Surrogate-model predictions

cubic GeTe(100) with a rhombohedral KBiS2(10-14) overlayer was studied in estimated r2SCAN+rVV10, where its interface separation energy equals 0.7 J/m².
cubic YZn(110) with a hexagonal Ta2GaC(0001) overlayer was studied in estimated r2SCAN+rVV10, where its interface separation energy equals 3.5 J/m².
Within estimated r2SCAN+rVV10, cubic LaPt2(111) with a cubic ZrRh3(100) overlayer is found to have an interface separation energy of 3.9 J/m².
Within estimated r2SCAN+rVV10, cubic YSb(100) with a cubic VH2(111) overlayer is found to have an interface separation energy of 1.2 J/m².